Calculated results with some random noise added

diamond cubic Si in Fd-3m, Ge on Si's site next to interstitial Cl
functional: approximate HSE06
reaction energy gain for Ge_Si(0) + Cl_i(0) → Ge_Si–Cl_i(0): 0.05 eV

monoclinic HfO2 in P21/c, nearest-neighbour pair of Lu substituting for Hf and one Ti atom in place of a host Hf atom
functional: approximate HSE06
E_C − ε(+2/+1): 5.35 eV

Hf0.5Zr0.5O2 in hafnia's polar orthorhombic form, with Hf and Zr in alternate (001) planes, Al_Zr-Sc_Hf pair
functional: approximate HSE06
remark: the host may rearrange around Al_Zr–Sc_Hf(0); Al_Zr–Sc_Hf can rearrange into a lower defect
neutral binding energy: 0.82 eV

quartz (SiO2) in P3221, nearest-neighbour configuration of a single N atom replacing O and the Mg_Si substitutional defect
functional: approximate HSE06
remark: Mg_Si–N_O can rearrange into a lower defect
-1/-2 level, VBM-referenced: 4.53 eV

BN, interstitial Ar with charge 0, zinc-blende
functional: approximate HSE06
migration barrier (in all three dimensions): 1.22 eV

wurtzite AlN in P63mc, Y_Al-N_i pair
functional: approximate HSE06
binding energy for Y_Al(0) + N_i(-1) → Y_Al–N_i(-1): 0.2 eV

wurtzite GaN in P63mc, extra F atom between lattice sites adjacent to Li at a site normally held by Ga
functional: approximate HSE06
remark: Li_Ga–F_i(+1) can rearrange into a lower defect; Li_Ga–F_i(0) can rearrange into a lower defect; Li_Ga–F_i can rearrange into a lower defect
transition level above valence band (+1/0): 0.43 eV

4H-SiC, Cl on C's site next to N on C's site
functional: approximate HSE06
pair binding energy (Cl_C(-1) + N_C(+1) + e⁻ → Cl_C–N_C(-1)): 0.34 eV